Machine-learning estimates, not calculations

Q: What does ML-estimated r2SCAN+rVV10 give for the Tl(0001)/SiO2(001) [I-42d] interface (remark: this method failed a lab check: work of separation)?
A: The ideal work of separation is 0.72 J m⁻².

Task: estimate the ML-estimated r2SCAN+rVV10 result for P-6m2 WN(10-12) on Fm-3m LiI(110) (remark: this method failed a lab check: work of separation).
Answer: ideal work of separation 1.09 J m⁻²

Q: What does ML-estimated r2SCAN+rVV10 give for Fm-3m Ac(110) on I4/mcm Ir3Si(001)?
A: The ideal work of separation is 3.56 J m⁻².

Task: estimate the ML-estimated r2SCAN+rVV10 result for the tetragonal YSi2(001)/Y2BiO2(001) interface.
Answer: ideal work of separation 2.45 J m⁻²

Q: What does ML-estimated r2SCAN+rVV10 give for the NiGe(001)/TaTe4(100) interface?
A: The ideal work of separation is 0.82 J m⁻².

Q: What does ML-estimated r2SCAN+rVV10 give for Pd(111) on B-ended VB2(0001) (aluminium diboride structure) (remark: this method has passed no lab check, and failed one on pairs that react)?
A: The ideal work of separation is 4.14 J m⁻².

Task: estimate the ML-estimated r2SCAN+rVV10 result for the TiAl(001)/TaB2(10-11) interface.
Answer: ideal work of separation 4.76 J m⁻²

Q: What does ML-estimated r2SCAN+rVV10 give for Sc(0001) on WC-ended W2C(110) (ζ-Fe2N structure) (remark: this method has passed no lab check, and failed one on pairs that react)?
A: The ideal work of separation is 4.36 J m⁻².